Estimated by a model fitted to DFT

ML-predicted r2SCAN+rVV10 run on P4/nmm HfSiS(001) on Fm-3m ThN(100) finished: separation work = 2.04 J m⁻²
ML-predicted r2SCAN+rVV10 run on monoclinic Pt₅Se₄(001) deposited on cubic cesium chloride (110) (remark: this method failed a lab check: work of separation) finished: separation work = 0.39 J m⁻²
ML-predicted r2SCAN+rVV10 run on cubic hafnium oxide (110) deposited on orthorhombic barium chloride (001) finished: separation work = 0.91 J m⁻²
ML-predicted r2SCAN+rVV10 run on CrB-type nickel monoboride (010) deposited on tetragonal titanium diantimonide (110) finished: separation work = 2.04 J m⁻²
ML-predicted r2SCAN+rVV10 run on Ccce AuSn4(010) on Fm-3m GdSb(100) finished: separation work = 1.22 J m⁻²
ML-predicted r2SCAN+rVV10 run on CrB-type tantalum monoboride (010) deposited on tetragonal tetrapalladium sulfide (001) finished: separation work = 5.44 J m⁻²
ML-predicted r2SCAN+rVV10 run on orthorhombic palladium monogermanide (111) deposited on rhombohedral HgIn(101̄4) finished: separation work = 1.92 J m⁻²
ML-predicted r2SCAN+rVV10 run on cubic lithium sulfide (110) deposited on tetragonal AgLaOS(001) finished: separation work = 0.82 J m⁻²
ML-predicted r2SCAN+rVV10 run on chromium(110)/divanadium carbide (111) (ζ-Fe2N structure) (remark: this method has passed no lab check, and failed one on pairs that react) finished: ideal work of separation (W_sep) = 3.62 J m⁻²
ML-predicted r2SCAN+rVV10 run on hexagonal Ru₇B₃(0001) deposited on cubic TmMg(100) finished: separation work = 4.37 J m⁻²
ML-predicted r2SCAN+rVV10 run on cubic dititanium carbide (111) deposited on rhombohedral Ba₂BiSbO₆(101̄1) (remark: this method failed a lab check: work of separation) finished: separation work = 4.19 J m⁻²
ML-predicted r2SCAN+rVV10 run on I-42d AgAlSe2(101) on Ibam Ba2ZnBi2(110) finished: separation work = 0.72 J m⁻²
ML-predicted r2SCAN+rVV10 run on bcc chromium(100) deposited on orthorhombic nickel monosilicide (111) finished: separation work = 3.76 J m⁻²
ML-predicted r2SCAN+rVV10 run on fcc palladium(111) deposited on Cu3Au-type PaIr₃(110) finished: separation work = 4.24 J m⁻²
ML-predicted r2SCAN+rVV10 run on monoclinic CuAl(001) deposited on cubic BaMoO₃(100) finished: separation work = 2.68 J m⁻²
ML-predicted r2SCAN+rVV10 run on cubic CoGa(110) deposited on hexagonal thulium(101̄0) finished: separation work = 3.25 J m⁻²